Rb2CaUSe4 [No. 10] was studied in ML-r2SCAN+rVV10, where its average electron effective mass equals 4 m_0.
NaAg6In7S14 [No. 148] was studied in ML-r2SCAN, where its modulus of rigidity equals 25 GPa.
Within ML-r2SCAN+rVV10, amorphous aluminum silicon calcium oxynitride (Si/(Al+Si+Ca) = 0.14, Ca/(Al+Si+Ca) = 0.09, N/(N+O) = 0.5) (remark: a learned potential made the glass) is found to have a formation energy of -2.2 eV atom⁻¹.
amorphous zirconium tungsten oxynitride (W/(Zr+W) = 0.22, N/(N+O) = 0.5) was studied in ML-r2SCAN+rVV10 (remark: a learned potential made the glass), where its formation energy equals -2.4 eV atom⁻¹.
Within ML-r2SCAN, B2Mo3O12 [No. 1] is found to have an enthalpy of formation of -2.1 eV atom⁻¹.
Within ML-r2SCAN with HSE06 band edges, a substitutional Zn atom (Zn(Ge)) in Ge [No. 227] (remark: further charges may be stable) is found to have a (0/-1) defect level above the top of the valence band of 0.0 eV.
Within ML-r2SCAN with HSE06's shift, amorphous Nb89Zr11 oxide (remark: a learned potential made the glass; this method failed a lab check) is found to have a predicted Tauc bandgap Eg of 4.2 eV.
Within ML-r2SCAN, Sr2LaCu3B12 [No. 139] is found to have a plasma energy of 3.1 eV.
a TiZn2V(111) slab [No. 123] was studied in ML-r2SCAN, where its E_vac − EF equals 4.4 eV.
Within ML-r2SCAN+D3, amorphous Ge59S34Se7 (remark: a learned potential made the glass) is found to have a formation energy of -0.1 eV atom⁻¹.
the interface of In0.3125Ga0.6875As0.1875Sb0.8125 with In0.3125Al0.6875As0.25Sb0.75 on a (001) GaSb substrate was studied in ML-HSE06+SOC (remark: this method failed a lab check), where its conduction band lineup (second layer measured from the first layer) equals 0.7 eV.
Within ML-r2SCAN, Na2Si3Ag4Hg3S12 [No. 146] is found to have an ion-clamped dielectric constant of 5.9.
Within ML-HSE06+SOC, the interface of In0.625Ga0.375As0.375P0.625 with In0.75Al0.25As on a (001) InP substrate (remark: this method failed a lab check) is found to have a valence band lineup (first layer measured from the second layer) of -0.1 eV.
an Y2CuSn6(001) slab [No. 65] was studied in an ML model of the study of adsorption in HSE06+D4 (starting from r2SCAN's structures), where its HSE06+D4 adsorption energy of sulfur equals -1.8 eV.
Within ML-HSE06, KCrGe2O6 [No. 15] is found to have an ion-clamped dielectric constant of 3.3.
a CuMoO4(110) slab [No. 12] (from the bulk band edges) was studied in ML-HSE06, where its VBM depth below vacuum equals 8.4 eV.